Estimated by a model fitted to DFT

According to ML-HSE, Mg on Hf's site next to Zn on Zr's site in HfZrO4 in Pc (an ordered alloy) (remark: shallow levels aren't counted) has an E$_{CBM}$ - E(1-/0) of 4.37 eV.
According to ML-HSE, the P-Nb pair (P$_{\mathrm{N}}$–Nb$_{\mathrm{Ga}}$) in GaN (gallium mononitride) (remark: shallow levels aren't counted) has an E$_{CBM}$ - E(1+/2+) of 1.19 eV.
According to estimated r²SCAN, diffusion of Si-site Hf via Si vacancies in Si (elemental silicon) (neutral) has a migration barrier of 2.5 eV.
At the surrogate r²SCAN level, Cr migration by the interstitial mechanism in HfO2 in Pca21 (polar orthorhombic, charge +2) shows a migration barrier of 2.65 eV.
At the ML-HSE level, the Y-Mn pair (Y$_{\mathrm{Al}}$–Mn$_{\mathrm{Al}}$) in alpha-aluminum(III) oxide shows a binding energy of the complex for neutral pair from neutral constituents (positive if bound) of 0.26 eV.
According to estimated HSE, Cr migration by the interstitial mechanism in GaAs in F-43m (zinc-blende, charge +2) has a migration barrier of 0.76 eV.
According to surrogate HSE, C migration by the vacancy mechanism in ZnSe in F-43m (zinc-blende, on Se's site, paired with a vacancy of Se, charge 0) has a migration barrier of 2.02 eV.
According to ML-predicted HSE, the Re-Mg pair (Re$_{\mathrm{Hf}}$–Mg$_{\mathrm{Hf}}$) in zircon-type hafnium(IV) silicate (remark: shallow levels aren't counted) has an E(0/1+) - E$_{VBM}$ of 2.43 eV.
At the ML-predicted HSE level, Se on O's site next to interstitial Cr in bixbyite In2O3 in Ia-3 shows a binding energy of the complex for Fermi level at the host's own trapped hole's level (positive if bound) of -3.37 eV.
According to estimated HSE, interstitial Fe diffusion in 4H-carborundum (+3 charge state) has a migration barrier of 2.89 eV.
According to surrogate r²SCAN, interstitial Mo diffusion in cuprite red copper oxide (+4 charge state) has a migration barrier of 0.93 eV.
According to ML-predicted HSE, the Si-Ba pair (Si$_{\mathrm{Ga}}$–Ba$_{\mathrm{Ga}}$) in beta-gallium sesquioxide has a binding energy of the complex for (Ba$_{\mathrm{Ga}}$–Si$_{\mathrm{Ga}}$)$^{1+}$ from Ba$_{\mathrm{Ga}}^{0}$ + Si$_{\mathrm{Ga}}^{1+}$ (positive if bound) of 0.43 eV.